Within ML-r²SCAN+rVV10 with HSE06 band edges, zinc (0001)/tungsten trioxide (−101) (monoclinic tungsten trioxide type) is found to have a Schottky barrier to the conduction band of 0.1 eV.

aluminum (001)/zirconia (−111) (baddeleyite structure) was studied in ML-r²SCAN+rVV10 with HSE06 band edges, where its Schottky barrier to the conduction band equals 1.1 eV.

Bi(0001) on Sr-ended SrHfO3(101) (orthorhombic perovskite structure) was studied in ML-r²SCAN+rVV10 with HSE06 band edges, where its Schottky barrier to the conduction band equals 3.5 eV.

CuAu(101) on Al2O3(01−12) (corundum structure) was studied in ML-r²SCAN+rVV10 with HSE06 band edges, where its Schottky barrier to the conduction band equals 4.4 eV.

Within ML-r²SCAN+rVV10 with HSE06 band edges, CuAu (101)/silicon nitride (0001) (β-silicon nitride structure) is found to have a Schottky barrier to the conduction band of 4.0 eV.

Within ML-r²SCAN+rVV10 with HSE06 band edges, cadmium (0001)/calcium molybdate (112) (scheelite type) is found to have a Schottky barrier to the conduction band of 0.5 eV.

Within ML-r²SCAN+rVV10 with HSE06 band edges, copper (001)/beryllium oxide (10−10) (wurtzite type) is found to have a Schottky barrier to the conduction band of 5.2 eV.

magnesium (0001)/calcium molybdate (112) (scheelite type) was studied in ML-r²SCAN+rVV10 with HSE06 band edges, where its Schottky barrier to the conduction band equals 0.4 eV.

Within ML-r²SCAN+rVV10 with HSE06 band edges, Pb(001) on HfGeO4(001) (scheelite structure) is found to have a Schottky barrier to the conduction band of 1.4 eV.

Within ML-r²SCAN+rVV10 with HSE06 band edges, osmium (0001)/lead fluoride (111) (fluorite type) is found to have a Schottky barrier to the conduction band of 2.6 eV.

Within ML-r²SCAN+rVV10 with HSE06 band edges, CuAu (101)/potassium chloride (001) (rock salt type) is found to have a Schottky barrier to the conduction band of 3.1 eV.

Within ML-r²SCAN+rVV10 with HSE06 band edges, niobium (110)/gallium oxide (0001) (corundum structure) is found to have a Schottky barrier to the conduction band of 0.7 eV.

thallium (0001)/strontium orthotitanate (001) (K2NiF4 type) was studied in ML-r²SCAN+rVV10 with HSE06 band edges, where its Schottky barrier to the conduction band equals 0.9 eV.

molybdenum (110)/lanthanum scandate (001) (orthorhombic perovskite type) was studied in ML-r²SCAN+rVV10 with HSE06 band edges, where its Schottky barrier to the conduction band equals 1.7 eV.

cadmium (0001)/scandium phosphate (100) (zircon type) was studied in ML-r²SCAN+rVV10 with HSE06 band edges, where its Schottky barrier to the conduction band equals 1.6 eV.

sodium (110)/germanium dioxide (100) (rutile structure) was studied in ML-r²SCAN+rVV10 with HSE06 band edges, where its Schottky barrier to the conduction band equals -0.3 eV.